Estimates, from a fitted model

Columns: ML-estimated melting point [kelvins]; ML-estimated thermal conductivity [W/(m K)]
Rb2La3Bi4Br23 is 749, 0.294
AuI3 (gold(III) iodide) is 504, 0.71
Na2WBr6 is 713, 0.96
TmBr3 (thulium bromide) is 1174, 1.31
AuF (Pnma) is 584, 1.87
AgSb2 is 716, 16.6
Ca5Sb4 (Cmce) is 1649, 1.21
Tl3NdI6 (Fm-3m) is 772, 0.301
Co4Rh is 1659, 90
I2O7 is 465, 5.6
ZrBr4 (I41/amd) is 618, 0.89
Tl4NiTe3 is 831, 0.67
MnBr3 (manganese tribromide) is 676, 1.21
InNb3Pt7 is 1980, 21.6
MgAu2 is 1314, 129
CoBr3 (cobalt(III) bromide) (P6_3/m) is 488, 1.30
Sr3Si is 1095, 0.91
Cs7Cu3Cl13 is 701, 0.72
CSr is 1492, 4.82
Eu2Bi is 1604, 1.34
SBr3 is 306, 1.08
MoAg is 1649, 51
Eu2Sc4SiO10 is 2092, 2.73
Ga2CuS4 (Fd-3m) is 1222, 2.18